Estimated by a model fitted to DFT

tetragonal WSi₂(101)/tetragonal BaS₃(100) stack; ML-r2SCAN+rVV10 (remark: this method failed a lab check: work of separation); separation work: 1.51 J/m2
tetragonal Sn(110)/pyrite-type PdSb₂(111) stack; ML-r2SCAN+rVV10; separation work: 2.02 J/m2
fcc Cu(111)/rhombohedral KLaTe₂(0001) stack; ML-r2SCAN+rVV10 (remark: this method failed a lab check: work of separation); separation work: 0.34 J/m2
Fd-3m YPt2(111) on Pnma GdGaO3(110); ML-r2SCAN+rVV10 (remark: this method failed a lab check: work of separation); separation work: 2.77 J/m2
hexagonal Ru(10-10)/hexagonal NiAs(10-11) stack; ML-r2SCAN+rVV10; separation work: 3.8 J/m2
orthorhombic CoB(210)/tetragonal TiAl₃(001) stack; ML-r2SCAN+rVV10; separation work: 4.38 J/m2
Fm-3m NbC(100) on P4/mmm CuAu(101); ML-r2SCAN+rVV10; separation work: 1.99 J/m2
tetragonal HfO₂(001)/orthorhombic SrZrO₃(010) stack; ML-r2SCAN+rVV10; separation work: 1.73 J/m2
P63/mmc MoTe2(0001) on P-4m2 InGaAs2(001) [zincblende (100)]; ML-r2SCAN+rVV10; separation work: 0.31 J/m2
orthorhombic Ru₅Si₃(010)/tetragonal Hf₃Ge₂(111) stack; ML-r2SCAN+rVV10; separation work: 4.37 J/m2
1T-PdTe₂(0001)/hcp Tl(10-11) stack; ML-r2SCAN+rVV10; separation work: 0.87 J/m2
P-3m1 Ag2BaS2(0001) on Pnma NdRhO3(001); ML-r2SCAN+rVV10; separation work: 0.96 J/m2
Fm-3m CoSi2(110) on Pm-3m LaZn(111); ML-r2SCAN+rVV10; separation work: 2.72 J/m2
L12 VIr₃(111)/trigonal BaMg₂Bi₂(0001) stack; ML-r2SCAN+rVV10 (remark: this method failed a lab check: work of separation); separation work: 2.26 J/m2
Ba(110)/TaSi₂(11−21); ML-r2SCAN+rVV10 (remark: this method has passed no lab check, and failed one on pairs that react); ideal work of separation (W_sep): 1.85 J/m2
trigonal ZrTe₂(0001)/hexagonal NbAu₂(11-20) stack; ML-r2SCAN+rVV10; separation work: 1.18 J/m2
cubic Mo₃Ga(111)/monoclinic Pt₆Si₅(001) stack; ML-r2SCAN+rVV10; separation work: 4.37 J/m2
hexagonal Tc(0001)/tetragonal BaHI(001) stack; ML-r2SCAN+rVV10 (remark: this method failed a lab check: work of separation); separation work: 0.78 J/m2
TiO₂(100) (P4₂/mnm)/rhombohedral RbPrSe₂(10-14) stack; ML-r2SCAN+rVV10; separation work: 0.73 J/m2
rhombohedral CuRhO₂(10-14)/rhombohedral RbErO₂(0001) stack; ML-r2SCAN+rVV10; separation work: 0.76 J/m2
Zr(0001)/TiC(001); ML-r2SCAN+rVV10 (remark: this method has passed no lab check, and failed one on pairs that react); ideal work of separation (W_sep): 3.63 J/m2
bcc Li(100)/tetragonal Ti₅Si₄(001) stack; ML-r2SCAN+rVV10; separation work: 2 J/m2
rhombohedral Bi(0001)/tetragonal BaS₃(101) stack; ML-r2SCAN+rVV10 (remark: this method failed a lab check: work of separation); separation work: 0.33 J/m2
tetragonal BaMoO₄(001)/cubic ZnAl₂O₄(100) stack; ML-r2SCAN+rVV10; separation work: 1.95 J/m2